Estimates for ideal, clean interfaces

Formula	Theory	Remark	Ideal work of separation [J/m²]
rhombohedral perovskite CsGeI$_3$(11$\bar{2}$0)/orthorhombic BaZnF$_4$(010) interface	ML-predicted r2SCAN+rVV10	-	0.23
cubic FeCo(110)/cubic SrTiO$_3$(100) interface	ML-predicted r2SCAN+rVV10	this method failed a lab check: work of separation	1.78
Fd-3m LaPt2(110) on Pnma HfSi(001)	ML-predicted r2SCAN+rVV10	-	2.98
orthorhombic CaAg(001)/cubic Yb(111) interface	ML-predicted r2SCAN+rVV10	-	1.47
tetragonal Zr$_3$Te(110)/cubic InP(100) interface	ML-predicted r2SCAN+rVV10	this method failed a lab check: work of separation	3.74
Ni(001) on CuAl2-type Ta$_2$Si(112)	ML-predicted r2SCAN+rVV10	this method has passed no lab check, and failed one on pairs that react	4.79
K(110) on Sn-terminated orthorhombic perovskite-type CaSnO$_3$(010)	ML-predicted r2SCAN+rVV10	this method failed a lab check: a work of adhesion's change between two substrates	1.31
tetragonal BaNb$_4$O$_6$(001)/face-centered cubic Au(111) interface	ML-predicted r2SCAN+rVV10	-	1.34